Estimated by a model fitted to DFT

Task: estimate the surrogate HSE06 hybrid DFT result for a complex of an arsenic-for-magnesium substitution and a nickel interstitial defect in MgO.
Answer: pairing energy (positive if bound) for As_Mg⁻¹ + Ni_i⁰ -> (As_Mg-Ni_i)⁻¹ 1.51 eV